Within ML-r²SCAN with HSE06 band edges, a Li-for-Hg substitution (LiHg) in aktashite (Hg3Cu6As4S12) (Δμ at the growth limit of lowest defect ΔHf) (remark: further charges may be stable) is found to have a formation energy with the Fermi level at midgap of -0.3 eV.

Within an ML model of the study of a defect (r²SCAN, against HSE06's band edges), an interstitial H atom (H_{i}) in ZnO [Fm-3m, No. 225] (remark: further charges may be stable) is found to have a ΔHf of the defect at EF = E_VBM + Eg/2 in its most favorable growth limit of 0.8 eV.